# Output of a DFT surrogate for real and hypothetical materials (not simulated directly)

We ran ML-r2SCAN+rVV10 on I4/mmm MoSi2(001) on P63/mmc WSe2(0001) (remark: this method failed a lab check) and found that its work of separation per unit area is 0.46 J/m².
We ran ML-r2SCAN+rVV10 on P63mc AlN(10-10) on C2/c Bi2Se3O10(110) (remark: this method failed a lab check) and found that its work of separation per unit area is 1.41 J/m².
We ran ML-r2SCAN+rVV10 on the Ta3N5(001) [Cmcm]/GeSe(100) [Pnma] interface (remark: this method failed a lab check) and found that its work of separation per unit area is 0.87 J/m².
When the Mg3Nb6O11(01-12) [P-3m1]/In(101) [I4/mmm] interface is calculated with ML-r2SCAN+rVV10 (remark: this method failed a lab check), the work of separation per unit area is 1.32 J/m².